Estimated by a model fitted to DFT

a rhombohedral PtCoO₂(011̄2)/cubic ZrO₂(110) stack was studied in ML-estimated r²SCAN+rVV10 (remark: this method failed a lab check: work of separation), where its work of separation equals 1.49 J/m². Within ML-estimated r²SCAN+rVV10, a cubic RhSi(100)/orthorhombic MoGe₂(101) stack is found to have a work of separation of 2.66 J/m². a tetragonal Ta₃B₂(100)/monoclinic Cu₂SnS₃(010) stack was studied in ML-estimated r²SCAN+rVV10 (remark: this method failed a lab check: work of separation), where its work of separation equals 3.14 J/m². Within ML-estimated r²SCAN+rVV10, a cubic TiTc(110)/tetragonal Ti₅Te₄(110) stack is found to have a work of separation of 2.14 J/m². a tetragonal CuGaS₂(110)/cubic GaSb(110) stack was studied in ML-estimated r²SCAN+rVV10, where its work of separation equals 0.5 J/m². Within ML-estimated r²SCAN+rVV10, a hexagonal Tl(0001)/rhombohedral NiS(112̄0) stack is found to have a work of separation of 1.09 J/m². Within ML-estimated r²SCAN+rVV10, a cubic NdPt₂(100)/tetragonal TaRu(110) stack is found to have a work of separation of 3.99 J/m². a trigonal PtSe₂(0001)/hexagonal ScB₂(101̄1) stack was studied in ML-estimated r²SCAN+rVV10, where its work of separation equals 1.18 J/m². Within ML-estimated r²SCAN+rVV10, a cubic YZn(110)/rhombohedral BaGeF₆(011̄2) stack (remark: this method failed a lab check: work of separation) is found to have a work of separation of 1.29 J/m². Within ML-estimated r²SCAN+rVV10, a cubic Al(100)/orthorhombic K₂Se₃(010) stack (remark: this method failed a lab check: work of separation) is found to have a work of separation of 1.58 J/m². Within ML-estimated r²SCAN+rVV10, an orthorhombic LiC(101)/monoclinic Ga₄GeO₈(001) stack is found to have a work of separation of 0.87 J/m². Within ML-estimated r²SCAN+rVV10, Y(0001) on Ti-ended TiB2(0001) (aluminium diboride structure) (remark: this method has passed no lab check, and failed one on pairs that react) is found to have a work of separation of 3.17 J/m². a cubic Cu₃Au(100)/tetragonal Zr₃GeO₈(001) stack was studied in ML-estimated r²SCAN+rVV10 (remark: this method failed a lab check: work of separation), where its work of separation equals 1.25 J/m². a tetragonal In(110)/hexagonal YB₂(112̄0) stack was studied in ML-estimated r²SCAN+rVV10, where its work of separation equals 2.05 J/m². Pm-3m FeCo(110) on P21/c Pt5Se4(001) was studied in ML-estimated r²SCAN+rVV10, where its work of separation equals 2.42 J/m². Within ML-estimated r²SCAN+rVV10, a rhombohedral PtTe(0001)/orthorhombic NiB(010) stack is found to have a work of separation of 1.19 J/m². Within ML-estimated r²SCAN+rVV10, a hexagonal Ru₇B₃(0001)/hexagonal Er(0001) stack is found to have a work of separation of 4.76 J/m². a tetragonal TiAlN₂(001) [rock salt (100)]/cubic ZnTe(110) stack was studied in ML-estimated r²SCAN+rVV10 (remark: this method failed a lab check: work of separation), where its work of separation equals 0.88 J/m². an orthorhombic ZrGe(001)/cubic AlP(110) stack was studied in ML-estimated r²SCAN+rVV10 (remark: this method failed a lab check: work of separation), where its work of separation equals 1.4 J/m². Within ML-estimated r²SCAN+rVV10, a cubic YP(100)/hexagonal Zr₅Ge₃(101̄0) stack is found to have a work of separation of 2.34 J/m². Within ML-estimated r²SCAN+rVV10, Pnma LaFeO3(110) on C2/c Ta2O5(100) is found to have a work of separation of 1.87 J/m². an orthorhombic HfSi(210)/orthorhombic CaMnO₃(010) stack was studied in ML-estimated r²SCAN+rVV10 (remark: this method failed a lab check: work of separation), where its work of separation equals 2.95 J/m². P-6m2 NbN(10-10) on Pnma Mg2SiO4(101) was studied in ML-estimated r²SCAN+rVV10 (remark: this method failed a lab check: work of separation), where its work of separation equals 1.35 J/m². a tetragonal LaCuOSe(100)/tetragonal Bi₂O₂Te(103) stack was studied in ML-estimated r²SCAN+rVV10, where its work of separation equals 0.81 J/m². Within ML-estimated r²SCAN+rVV10, a rhombohedral TeO₃(101̄1)/trigonal Sm₂O₂S(0001) stack is found to have a work of separation of 2.29 J/m². Within ML-estimated r²SCAN+rVV10, a cubic Nb₃Sn(110)/hexagonal ZrTe(101̄0) stack is found to have a work of separation of 1.84 J/m². Within ML-estimated r²SCAN+rVV10, a hexagonal MoC(101̄0)/cubic Y₂C₃(110) stack is found to have a work of separation of 3.29 J/m². an orthorhombic Ag₃PSe₄(010)/rhombohedral TlErS₂(0001) stack was studied in ML-estimated r²SCAN+rVV10, where its work of separation equals 0.31 J/m². a cubic TiRu(110)/cubic Cu(111) stack was studied in ML-estimated r²SCAN+rVV10, where its work of separation equals 3.8 J/m². a tetragonal Bi₂O₂Te(101)/rhombohedral YOF(011̄2) stack was studied in ML-estimated r²SCAN+rVV10, where its work of separation equals 0.5 J/m². Within ML-estimated r²SCAN+rVV10, P63/mcm Sc5Ge3(10-10) on P4/mmm FePt(001) is found to have a work of separation of 3.88 J/m². P4/mmm MnIr(110) on Pm-3m MgAu(100) was studied in ML-estimated r²SCAN+rVV10, where its work of separation equals 3.03 J/m².